Estimated by a model fitted to DFT

* zirconium trialuminide (101) grown on indium(110): estimated r2SCAN+rVV10 work of separation 1.98 J/m²